# A fitted model's guesses for real and hypothetical materials

formula & theory & interface energy [J m-2] \\
\hline
VRh on AlN(0001) & ML-r²SCAN & 1.8 \\